Q: What does ML-r²SCAN with HSE06 band edges give for Ti3AlC2/CdZnTe2 (001) (remark: this method failed a lab check)?
A: The n-type Schottky barrier is 0.6 eV.

Q: What does ML-r²SCAN with HSE06 band edges give for CoGa3/GaP (110) (remark: this method failed a lab check)?
A: The n-type Schottky barrier is 1.3 eV.

Task: estimate the ML-r²SCAN with HSE06 band edges result for PdTe/Si (110) (remark: this method failed a lab check).
Answer: n-type Schottky barrier 0.6 eV

Task: estimate the ML-r²SCAN with HSE06 band edges result for ZrIr3/ZnO (10-10) (remark: this method failed a lab check).
Answer: n-type Schottky barrier -0.2 eV

Q: What does ML-r²SCAN with HSE06 band edges give for LaCu2/Si (001), with segregated Cl (remark: this method failed a lab check)?
A: The n-type Schottky barrier is 0.3 eV.

Q: What does ML-r²SCAN with HSE06 band edges give for Mo3Os on Si(110) (remark: this method failed a lab check)?
A: The n-type Schottky barrier is 0.5 eV.

Q: What does ML-r²SCAN with HSE06 band edges give for LaPt5/H-terminated diamond (111) (remark: this method failed a lab check)?
A: The n-type Schottky barrier is 4.1 eV.

Q: What does ML-r²SCAN with HSE06 band edges give for ScPd3/Si (001) (remark: this method failed a lab check)?
A: The n-type Schottky barrier is 0.5 eV.

Task: estimate the ML-r²SCAN with HSE06 band edges result for V2AlC/Si (001) (remark: this method failed a lab check).
Answer: n-type Schottky barrier 0.4 eV

Q: What does ML-r²SCAN with HSE06 band edges give for ScRe2 on GaN(0001) (remark: this method failed a lab check)?
A: The n-type Schottky barrier is 0.5 eV.

Q: What does ML-r²SCAN with HSE06 band edges give for Ta2Ni/ZnTe (001) (remark: this method failed a lab check)?
A: The n-type Schottky barrier is 1.5 eV.

Task: estimate the ML-r²SCAN with HSE06 band edges result for YTe/Ge (110) (remark: this method failed a lab check).
Answer: n-type Schottky barrier 0.6 eV

Q: What does ML-r²SCAN with HSE06 band edges give for Mg2La on InAs(001) (remark: this method failed a lab check)?
A: The n-type Schottky barrier is -0.7 eV.

Task: estimate the ML-r²SCAN with HSE06 band edges result for FeB4/4H-SiC (000-1) (remark: this method failed a lab check).
Answer: n-type Schottky barrier 1.1 eV

Q: What does ML-r²SCAN with HSE06 band edges give for HfIr3/CdSe (0001) (remark: this method failed a lab check)?
A: The n-type Schottky barrier is -0.4 eV.

Task: estimate the ML-r²SCAN with HSE06 band edges result for NbCr2/Si (110) (remark: this method failed a lab check).
Answer: n-type Schottky barrier 0.4 eV

Task: estimate the ML-r²SCAN with HSE06 band edges result for PdH/Si (111), with segregated Mo (remark: this method failed a lab check).
Answer: n-type Schottky barrier 0.6 eV

Q: What does ML-r²SCAN with HSE06 band edges give for Ti5Ge3/AlGaN2 (000-1) (remark: this method failed a lab check)?
A: The n-type Schottky barrier is 1.8 eV.

Q: What does ML-r²SCAN with HSE06 band edges give for ZrIr3/BP (001) (remark: this method failed a lab check)?
A: The n-type Schottky barrier is 1.1 eV.

Q: What does ML-r²SCAN with HSE06 band edges give for Mo2N/N-terminated diamond (110) (remark: this method failed a lab check)?
A: The n-type Schottky barrier is 2.7 eV.

Task: estimate the ML-r²SCAN with HSE06 band edges result for LaPt2/InAlAs2 (001) (remark: this method failed a lab check).
Answer: n-type Schottky barrier 0.3 eV

Task: estimate the ML-r²SCAN with HSE06 band edges result for Hf2Ga3/InGaP2 (001) (remark: this method failed a lab check).
Answer: n-type Schottky barrier 0.8 eV

Q: What does ML-r²SCAN with HSE06 band edges give for Gd3Si5/GaAs (110) (remark: this method failed a lab check; 4f levels left out)?
A: The n-type Schottky barrier is 0.5 eV.

Q: What does ML-r²SCAN with HSE06 band edges give for ZrZn/β-Ga2O3 (001) (remark: this method failed a lab check)?
A: The n-type Schottky barrier is 0.0 eV.

Task: estimate the ML-r²SCAN with HSE06 band edges result for CaMg2 on InGaAs2(001) (remark: this method failed a lab check).
Answer: n-type Schottky barrier -0.4 eV

Task: estimate the ML-r²SCAN with HSE06 band edges result for Y5Si3/ZnTe (001) (remark: this method failed a lab check).
Answer: n-type Schottky barrier 0.7 eV

Task: estimate the ML-r²SCAN with HSE06 band edges result for TiNi2Ga on SiGe(110) (remark: this method failed a lab check).
Answer: n-type Schottky barrier 0.5 eV

Q: What does ML-r²SCAN with HSE06 band edges give for PdSn3/ZnO (000-1) (remark: this method failed a lab check)?
A: The n-type Schottky barrier is 0.3 eV.

Q: What does ML-r²SCAN with HSE06 band edges give for ZrNi2Si2/diamond (111) (remark: this method failed a lab check)?
A: The n-type Schottky barrier is 4.3 eV.

Q: What does ML-r²SCAN with HSE06 band edges give for Ti3Au on GaAs(001) (remark: this method failed a lab check)?
A: The n-type Schottky barrier is 0.5 eV.

Q: What does ML-r²SCAN with HSE06 band edges give for PdCu3/BAs (001) (remark: this method failed a lab check)?
A: The n-type Schottky barrier is 1.4 eV.

Q: What does ML-r²SCAN with HSE06 band edges give for Au3Cu on N-terminated diamond(001) (remark: this method failed a lab check)?
A: The n-type Schottky barrier is 3.3 eV.